# A fitted model's guesses for known or invented materials (not calculations)

* R-3m TlErS2(0001) on Pnnm Bi2O2S(021): ML-r2SCAN+rVV10 (remark: this method failed a lab check) ideal work of separation (W$_{sep}$) 0.35 J/m2
* Ba$_{2}$NF(0001)/LuN(100) interface: ML-r2SCAN+rVV10 (remark: this method failed a lab check) ideal work of separation (W$_{sep}$) 0.74 J/m2
* MoP$_{2}$(111)/ScNiSb(110) interface: ML-r2SCAN+rVV10 (remark: this method failed a lab check) ideal work of separation (W$_{sep}$) 2.25 J/m2
* HfIr$_{3}$(110)/Sm$_{2}$O$_{2}$S(01$\bar{1}$1) interface: ML-r2SCAN+rVV10 (remark: this method failed a lab check) ideal work of separation (W$_{sep}$) 1.94 J/m2
* MnIr(110)/Sb$_{2}$Te$_{3}$(0001) interface: ML-r2SCAN+rVV10 (remark: this method failed a lab check) ideal work of separation (W$_{sep}$) 1.95 J/m2
* Si$_{2}$N$_{2}$O(110)/hexagonal CuAlO$_{2}$(11$\bar{2}$0) interface: ML-r2SCAN+rVV10 (remark: this method failed a lab check) ideal work of separation (W$_{sep}$) 2.11 J/m2
* Bi$_{3}$Se$_{4}$(0001)/NbAs(001) interface: ML-r2SCAN+rVV10 (remark: this method failed a lab check) ideal work of separation (W$_{sep}$) 2.86 J/m2
* SrZrN$_{2}$(10$\bar{1}$4)/InGaSb$_{2}$(100) [zincblende (110)] interface: ML-r2SCAN+rVV10 (remark: this method failed a lab check) ideal work of separation (W$_{sep}$) 0.65 J/m2
* CeO$_{2}$(111)/SiS$_{2}$(100) interface: ML-r2SCAN+rVV10 (remark: this method failed a lab check) ideal work of separation (W$_{sep}$) 0.24 J/m2
* NiSi(001)/LiCl(100) interface: ML-r2SCAN+rVV10 (remark: this method failed a lab check) ideal work of separation (W$_{sep}$) 0.34 J/m2
* Cu$_{2}$HgGeS$_{4}$(110)/BaMg$_{2}$P$_{2}$(10$\bar{1}$1) interface: ML-r2SCAN+rVV10 (remark: this method failed a lab check) ideal work of separation (W$_{sep}$) 0.80 J/m2
* Pt(110)/CaSb$_{2}$O$_{6}$(10$\bar{1}$1) interface: ML-r2SCAN+rVV10 (remark: this method failed a lab check) ideal work of separation (W$_{sep}$) 1.52 J/m2
* Zr$_{3}$Al$_{3}$C$_{5}$(0001)/β-W(111) interface: ML-r2SCAN+rVV10 (remark: this method failed a lab check) ideal work of separation (W$_{sep}$) 4.18 J/m2
* P21 Te2O5(10-1) on Pbca PdSe2(001): ML-r2SCAN+rVV10 (remark: this method failed a lab check) ideal work of separation (W$_{sep}$) 0.35 J/m2
* Rb$_{2}$S$_{3}$(100)/Ca$_{2}$Ta$_{2}$O$_{7}$(110) interface: ML-r2SCAN+rVV10 (remark: this method failed a lab check) ideal work of separation (W$_{sep}$) 0.59 J/m2
* Nb$_{2}$O$_{5}$(001)/Cu$_{2}$O(111) interface: ML-r2SCAN+rVV10 (remark: this method failed a lab check) ideal work of separation (W$_{sep}$) 1.09 J/m2
* Ta$_{2}$C(0001)/BaZrN$_{2}$(001) interface: ML-r2SCAN+rVV10 (remark: this method failed a lab check) ideal work of separation (W$_{sep}$) 1.15 J/m2
* Immm Na2PtO2(001) on Pnma GeSe(001), fit 3: ML-r2SCAN+rVV10 (remark: this method failed a lab check) ideal work of separation (W$_{sep}$) 0.45 J/m2
* MgCN$_{2}$(11$\bar{2}$0)/ScAl$_{3}$(100) interface: ML-r2SCAN+rVV10 (remark: this method failed a lab check) ideal work of separation (W$_{sep}$) 0.95 J/m2
* LuMg(100)/NiB(111) interface, coincidence cell 3: ML-r2SCAN+rVV10 (remark: this method failed a lab check) ideal work of separation (W$_{sep}$) 3.69 J/m2
* LiI(110)/AlAs(110) interface: ML-r2SCAN+rVV10 (remark: this method failed a lab check) ideal work of separation (W$_{sep}$) 0.67 J/m2
* I4/mmm Hf3Te2(001) on F-43m AlAs(110): ML-r2SCAN+rVV10 (remark: this method failed a lab check) ideal work of separation (W$_{sep}$) 0.28 J/m2
* PtTe$_{2}$(0001)/InBO$_{3}$(10$\bar{1}$4) interface: ML-r2SCAN+rVV10 (remark: this method failed a lab check) ideal work of separation (W$_{sep}$) 0.41 J/m2
* NaTmS$_{2}$(0001)/Cu(111) interface, coincidence cell 2: ML-r2SCAN+rVV10 (remark: this method failed a lab check) ideal work of separation (W$_{sep}$) 0.48 J/m2